All values below are estimates from a machine-learned model of what the named method would give, not calculations or measurements. Some random noise has been added.

Checked the surrogate HSE06 pair binding strength (energy by which the neutral pair lies below its separate neutral constituents) for a complex of an interstitial Li atom and the Nb-on-Ge substitution at nearest-neighbour separation in germanium and got about 0.7 eV.
Entry for Ti(0001)/rock salt-type HfC(001) with S at 9.3 atoms per nm² between film and substrate (remark: not checked against measurements): surrogate r2SCAN film-substrate work of separation (including relaxation, with the impurity remaining on the surface where it is more stable) = about 0.5 J/m2.
We consider the vanadium interstitial trapped by a vacancy with two S on neighbouring lattice sites in Ge, for which the surrogate HSE06 capture energy (drop in energy on adding one neutral interstitial to the neutral cluster) is 2.6 eV.
What does surrogate HSE06 give for the attachment energy (one extra neutral interstitial joining a neutral cluster, positive if bound) of the vacancy-centred Bi4V cluster in Si (Fd-3m) with the Mn_i defect attached? 0.82 eV.
Q: What is the surrogate r2SCAN best-site segregation energy (interface minus semiconductor interior) for one Cu atom in an interstitial position sitting between the Be (hcp) film and the Si(110) surface (remark: an idealized interface)? A: -1.34 eV.
Applied to one B atom in place of a host Ge atom next to Y occupying one Ge site in SiGe (F-43m), surrogate HSE06 gives the neutral-pair binding energy (positive when the pair is more stable than its separate neutral parts) as 0.7 eV.
Evaluating the neutral-pair binding energy (positive when the pair is more stable than its separate neutral parts) for one vanadium atom in place of a host Mo atom directly beside the Cr_Mo substitutional defect in monolayer MoSe2 with surrogate HSE06 gives 0.67 eV.
The short answer is that the surrogate HSE06 stepwise interstitial binding energy for a single Au interstitial added to a dopant-vacancy complex of composition S3V in Ge (Fd-3m) (remark: all defects neutral) is 3.01 eV.
Result for Sb on the O sublattice and an interstitial Cl atom on neighbouring sites in β-Ga2O3, surrogate HSE06 level, binding energy (energy released when two neutral defects form a neutral pair): 0.88 eV.
The surrogate HSE06 binding energy (cost of moving the two defects far apart, all species neutral) for an extra Li atom between lattice sites as a nearest neighbour of an extra Sc atom between lattice sites in diamond is 3.13 eV.
According to surrogate HSE06, the pair binding energy (energy of the isolated neutral defects minus that of the neutral pair) for the Li interstitial immediately neighbouring one Li atom in an interstitial position in SiGe (F-43m) equals 0.9 eV.
The incremental interstitial binding energy that surrogate HSE06 assigns to interstitial N attached to the vacancy-dopant cluster Te3V in germanium (remark: all defects neutral) is 1.3 eV.
As for the defect in germanium made by adding an interstitial S atom to a complex of one vacancy and one C on adjoining lattice sites, the capture energy (drop in energy on adding one neutral interstitial to the neutral cluster) with surrogate HSE06 comes out at 3.72 eV.
In surrogate r2SCAN+rVV10, the work of adhesion (energy per area to part the interface into relaxed surfaces, leaving the impurity where the energy is lower) associated with Cu(001)/Fe2P-type Pd2Si(11-21) with N at a coverage of 0.19 ML between film and substrate (remark: this method has passed no lab check, and failed one on pairs that react) is 2.6 J/m2.
The surrogate r2SCAN data give the bulk-to-interface segregation energy for the Er2Pt (relaxed from COD 1524412)/SiGe(110) heterointerface hosting a single B interstitial (remark: an idealized interface) as -3.4 eV.
The predicted binding energy (energy released when two neutral defects form a neutral pair) for a defect pair in tetragonal SrTiO3 with one Zn atom in an interstitial position next to P substituting for O, using surrogate HSE06, is 3.2 eV.
